# Predictions of a model fitted to DFT for possibly hypothetical materials

Formula & Symmetry & Theory & Result \\
\hline
Gd$_2$ScSbO$_7$ & Imma, #74 & ML-r2SCAN+U shifted to the HSE06 gap & V-number 41.9 \\
MnCoNiZn & F-43m & ML-r2SCAN & lightness (L*) 80.1 \\